Estimated by a model fitted to DFT

Re(0001) on top of GaP(100) was studied in ML-estimated r²SCAN+rVV10 (remark: this method failed a lab check: work of separation), where its work per unit area to separate the interface into two free surfaces equals 3.2 J/m².
Al(111) in contact with CeO<sub>2</sub>(110) was studied in ML-estimated r²SCAN+rVV10 (remark: this method failed a lab check: a work of adhesion's change between two substrates), where its reversible work per unit area to separate the interface into two free surfaces equals 1.9 J/m².